These calculated values have been blurred a little, so none is exact.

Entry for N at the O position paired with P at the Si position in α-quartz silica: approximate HSE06 binding energy (neutral pair from neutral constituents, positive = bound) = about 4.5 eV.
Approximate HSE06 | C at the O position paired with interstitial H in alpha-quartz silica (P3$_2$21, #154) | binding energy (neutral pair from neutral constituents, positive = bound) | about 4.44 eV
If approximate HSE06 is used for Ca on Ga's site next to Li on Ga's site in β-Ga2O3 (C2/m), the resulting binding energy (neutral pair from neutral constituents, positive = bound) is about 1.41 eV.
The predicted binding energy (neutral pair from neutral constituents, positive = bound) for O on N's site next to a vacancy of B in h-BN (P63/mmc) (remark: v_B can rearrange into a lower defect), using approximate HSE06, is about 6.42 eV.
This section concerns Ga at the Hf position paired with an O-site vacancy in monoclinic HfZrO$_4$ (HZO) (Pc, #7, alloy with ordered site occupancy), whose binding energy (neutral pair from neutral constituents, positive = bound) in approximate HSE06 is 3.65 eV.
For an O-site vacancy paired with an O-site vacancy in wurtzite beryllium oxide (P6$_3$mc, #186), we find the approximate HSE06 binding energy (neutral pair from neutral constituents, positive = bound) to be about 0.33 eV.
The predicted binding energy (neutral pair from neutral constituents, positive = bound) for Nb on Zr's site next to interstitial O in monoclinic ZrO2 (P21/c), using approximate HSE06, is about 1.49 eV.
The binding energy (neutral pair from neutral constituents, positive = bound) that approximate HSE06 assigns to Te at the As position paired with interstitial H in AlAs (aluminum arsenide) is 2.3 eV.
For a system consisting of Mg on Zn's site next to interstitial F in InGaZnO4 (P2/m, an ordered alloy) (remark: Mg_Zn–F_i can rearrange into a lower defect; F_i can rearrange into a lower defect), the approximate HSE06 binding energy (neutral pair from neutral constituents, positive = bound) is 1.39 eV.
The entry for Mg at the Ga position paired with interstitial H in beta-gallium oxide records the approximate HSE06 binding energy (neutral pair from neutral constituents, positive = bound) as 4.2 eV.
For the binding energy (neutral pair from neutral constituents, positive = bound) for interstitial F paired with interstitial F in m-zirconia (remark: the host may rearrange around F_i–F_i(0); the host may rearrange around F_i(0); F_i can rearrange into a lower defect), the approximate HSE06 value is about 1.9 eV.
